1. Hg3As4O8 [P21/c]: ML-HSE06 predicted band gap Eg 3.40 eV
2. CaAg2RuF8 [P2/m]: ML-HSE06 predicted band gap Eg 2.18 eV
3. monoclinic YO(OH): ML-G0W0 with spin-orbit coupling predicted band gap Eg 6.69 eV
4. SrY3GaS3 [Pm-3m]: ML-HSE06 predicted band gap Eg 0.00 eV
5. K2ZnSnSe4 [I-42m]: ML-HSE06 predicted band gap Eg 2.62 eV
6. RbSb3S5 [Pnma]: ML-GW (G₀W₀@HSE06) predicted band gap Eg 2.43 eV
7. LaBiHfO6 [P312]: ML-HSE06 predicted band gap Eg 3.42 eV
8. Ta13B7Pd3BrO46 [P-1]: ML-HSE06+D3 predicted band gap Eg 1.82 eV